Machine-learning estimates, not calculations

Calculations on the ThO2 (111)/AgCuS (100) interface with ML-r2SCAN+rVV10 yield a work of separation of 0.66 J/m².
With ML-r2SCAN+rVV10, we obtain for the YPd3 (110)/Ir (100) interface a work of separation of 4.2 J/m².
With ML-r2SCAN+rVV10, we obtain for LaGaO3 (010) covered by Os (0001) (remark: this method failed a lab check: a work of adhesion's change between two substrates) a work of separation of 2.44 J/m².
With ML-r2SCAN+rVV10, we obtain for the ScPt (111)/GaF3 (0001) interface (remark: this method failed a lab check: work of separation) a work of separation of 3.12 J/m².
With ML-r2SCAN+rVV10, we obtain for the LaSb (100)/CuAu (110) interface a work of separation of 1.74 J/m².
Calculations on I4/mmm Sr2ZnN2(001) on Pbam Pb3O4(100) with ML-r2SCAN+rVV10 yield a work of separation of 0.99 J/m².
With ML-r2SCAN+rVV10, we obtain for Pm-3m HfRu(110) on Pnma CaSc2O4(001) (remark: this method failed a lab check: work of separation) a work of separation of 2.22 J/m².
With ML-r2SCAN+rVV10, we obtain for Be(0001) on HfSi2(101) (C49 structure) (remark: this method has passed no lab check, and failed one on pairs that react) a work of separation of 2.19 J/m².
With ML-r2SCAN+rVV10, we obtain for the HfB2 (10-11)/ScSe (100) interface a work of separation of 1.64 J/m².
With ML-r2SCAN+rVV10, we obtain for the LiPd (10-11)/ScPt3 (111) interface a work of separation of 3.08 J/m².
With ML-r2SCAN+rVV10, we obtain for the IrGe4 (0001)/Zr (0001) interface a work of separation of 3.88 J/m².
Calculations on the YSi (010)/MgPd (111) interface with ML-r2SCAN+rVV10 yield a work of separation of 2.72 J/m².